All values below are estimates from a machine-learned model of what the named method would give, not calculations or measurements. Some random noise has been added.

Using ML-predicted DFT (r2SCAN), we find that the bulk-to-interface segregation energy for an interstitial niobium atom at the buried interface of scandium monogermanide-covered SiGe(110) (remark: an idealized interface) is -1.6 eV.
In this work, the dopant segregation energy (positive if the dopant prefers the semiconductor interior to every interface site) for a substitutional bismuth atom at the interface that silicon(111) forms with tin (remark: an idealized interface) at the ML-predicted DFT (r2SCAN) level is about -1.31 eV.
Within the ML-predicted DFT (r2SCAN) approximation, the best-site segregation energy (interface minus semiconductor interior) for the hydrogen interstitial where V2B3 meets silicon(100) (remark: an idealized interface) takes the value -0.8 eV.
The ML-predicted DFT (r2SCAN) data give the segregation energy per dopant atom for the Zr_i defect placed at the pentatungsten trisilicide-on-silicon(111) interface (remark: an idealized interface) as about -2.69 eV.
